Estimates, from a fitted model

For each compound: ML-estimated band gap [eV]; ML-estimated Debye temperature [K]
Zn3Tl2S6 | 2.03 223
Fe2PdO4 | 1.26 445
SbTe2 | 0.32 157
In0.9Er0.1AlCdO4 | 3.58 436
Ag3VS4 | 1.28 178
Pr0.4Er1.6S3 | 2.30 280
CdTe2C2N4Cl8F2 (space group Pmn2_1) | 3.41 148
Ti4CsTeO3F9 | 1.91 272